Surrogate-model predictions

tetragonal Cu2ZnSnS4 (100) covered by monoclinic HfSe3 (001) by ML-estimated r2SCAN+rVV10 -> work of separation 0.2 J m⁻²
monoclinic Ca3WO6 (010) covered by orthorhombic ZrGe (110) by ML-estimated r2SCAN+rVV10 (remark: this method failed a lab check: work of separation) -> work of separation 2.1 J m⁻²
rhombohedral ZnSnO3 (11-20) covered by tetragonal Ta3B2 (110) by ML-estimated r2SCAN+rVV10 (remark: this method failed a lab check: work of separation) -> work of separation 4.2 J m⁻²
cubic ZrC (100) covered by hexagonal Cd (0001) by ML-estimated r2SCAN+rVV10 -> work of separation 1.4 J m⁻²
La (001) on a Mo-terminated SrMoO3 (001) substrate by ML-estimated r2SCAN+rVV10 (remark: this method has passed no lab check, and failed one on pairs that react) -> work of separation 2.3 J m⁻²
cubic ZrIr3 (110) covered by cubic TiRe (110) by ML-estimated r2SCAN+rVV10 -> work of separation 5.9 J m⁻²
orthorhombic LaRh (001) covered by hexagonal Re (0001) by ML-estimated r2SCAN+rVV10 -> work of separation 3 J m⁻²
orthorhombic Ag2GeS3 (100) covered by W (100) (Im-3m) by ML-estimated r2SCAN+rVV10 (remark: this method failed a lab check: work of separation) -> work of separation 2.6 J m⁻²
orthorhombic Ca2GeO4 (010) covered by monoclinic Cu2SiSe3 (010) by ML-estimated r2SCAN+rVV10 -> work of separation 1.1 J m⁻²
orthorhombic BaNb2O6 (001) covered by orthorhombic SrTa2O6 (101) by ML-estimated r2SCAN+rVV10 -> work of separation 1.5 J m⁻²